Rough figures, taken from calculations and perturbed at random

At the approximate HSE06 level, C on O's site next to Ga on Al's site in α-Al2O3 shows a binding energy of the complex formed via C_O(+2) + Ga_Al(0) → C_O–Ga_Al(+2) of 0.1 eV.